| Formula | Method | Remark | Result |
|---|---|---|---|
| Ba0.5Pb0.5Hf0.75Ge0.25O3/barium zirconate interface, coherently strained to (001)-oriented BiScO3 | an ML model of a dielectric-dependent hybrid + spin-orbit coupling | this method failed a lab check | conduction band offset (BaZrO3 relative to Ba0.5Pb0.5Hf0.75Ge0.25O3) 0.11 eV |
| PbTiO3/BiAl0.25Sc0.75O3 on LaScO3(001) | an ML model of a dielectric-dependent hybrid + spin-orbit coupling | this method failed a lab check | conduction band offset (BiAl0.25Sc0.75O3 relative to PbTiO3) 0.74 eV |
| KNbO3/PbTi0.25Ge0.75O3 on SrTiO3(001) | an ML model of a dielectric-dependent hybrid + spin-orbit coupling | this method failed a lab check | conduction band offset (PbTi0.25Ge0.75O3 relative to KNbO3) 0.65 eV |
| silver niobate/BiGaO3 interface, coherently strained to (001)-oriented SrTiO3 | an ML model of a dielectric-dependent hybrid + spin-orbit coupling | this method failed a lab check | conduction band offset (BiGaO3 relative to AgNbO3) 1.01 eV |
| β-AlIn0.25Ga0.75O3/β-Al0.5In0.25Ga1.25O3 interface, coherently strained to (010)-oriented β-Al0.75In0.5Ga0.75O3 | an ML model of a dielectric-dependent hybrid + spin-orbit coupling | this method failed a lab check | conduction band offset (β-Al0.5In0.25Ga1.25O3 relative to β-AlIn0.25Ga0.75O3) -0.37 eV |
| Ca0.5Pb0.5Zr0.25Ti0.75O3/LaIn0.5Lu0.5O3 interface, coherently strained to (001)-oriented Ba0.5Sr0.5TiO3 | an ML model of a dielectric-dependent hybrid + spin-orbit coupling | this method failed a lab check | conduction band offset (LaIn0.5Lu0.5O3 relative to Ca0.5Pb0.5Zr0.25Ti0.75O3) 2.81 eV |
| Ca0.5Pb0.5HfO3/SrZr0.5Hf0.5O3 on BaZr0.25Ge0.75O3(001) | an ML model of a dielectric-dependent hybrid + spin-orbit coupling | this method failed a lab check | conduction band offset (SrZr0.5Hf0.5O3 relative to Ca0.5Pb0.5HfO3) 0.23 eV |
| LaGa0.25Sc0.75O3/K0.5Na0.5Ta0.25Nb0.75O3 on AgTaO3(001) | an ML model of a dielectric-dependent hybrid + spin-orbit coupling | this method failed a lab check | conduction band offset (K0.5Na0.5Ta0.25Nb0.75O3 relative to LaGa0.25Sc0.75O3) -3.34 eV |
| barium zirconate/Ba0.5Sr0.5TiO3 interface, coherently strained to (001)-oriented PbHf0.25Sn0.75O3 | an ML model of a dielectric-dependent hybrid + spin-orbit coupling | this method failed a lab check | conduction band offset (Ba0.5Sr0.5TiO3 relative to BaZrO3) -1.46 eV |
| lead metastannate/Ba0.5Sr0.5GeO3 interface, coherently strained to (001)-oriented BiInTe3 | an ML model of a dielectric-dependent hybrid + spin-orbit coupling | this method failed a lab check | conduction band offset (Ba0.5Sr0.5GeO3 relative to PbSnO3) -1.84 eV |
| β-(Al0.75In0.25)2O3/β-Al1.25In0.25Ga0.5O3 interface, coherently strained to (010)-oriented β-Al0.25Ga1.75O3 | an ML model of a dielectric-dependent hybrid + spin-orbit coupling | this method failed a lab check | conduction band offset (β-Al1.25In0.25Ga0.5O3 relative to β-Al1.5In0.5O3) -0.05 eV |
| β-(Al0.625Ga0.375)2O3/β-Al0.75In0.5Ga0.75O3 interface, coherently strained to (001)-oriented β-Ga2O3 | an ML model of a dielectric-dependent hybrid + spin-orbit coupling | this method failed a lab check | conduction band offset (β-Al0.75In0.5Ga0.75O3 relative to β-Al1.25Ga0.75O3) -1.04 eV |
| β-Al0.75In0.25GaO3/β-Al0.5In0.5GaO3 on β-Al0.5In0.25Ga1.25O3(001) | an ML model of a dielectric-dependent hybrid + spin-orbit coupling | this method failed a lab check | conduction band offset (β-Al0.5In0.5GaO3 relative to β-Al0.75In0.25GaO3) -0.44 eV |
| CaHfO3/SrSnO3 on SrTiO3(001) | an ML model of a dielectric-dependent hybrid + spin-orbit coupling | this method failed a lab check | conduction band offset (SrSnO3 relative to CaHfO3) -2.47 eV |
| SrZr0.75Ti0.25O3/SrZr0.5Hf0.5O3 on NdScO3(001) | an ML model of a dielectric-dependent hybrid + spin-orbit coupling | this method failed a lab check | conduction band offset (SrZr0.5Hf0.5O3 relative to SrZr0.75Ti0.25O3) 1.09 eV |
| barium germanate/BaSn0.5Ge0.5O3 interface, coherently strained to (001)-oriented PrScO3 | an ML model of a dielectric-dependent hybrid + spin-orbit coupling | this method failed a lab check | conduction band offset (BaSn0.5Ge0.5O3 relative to BaGeO3) -0.04 eV |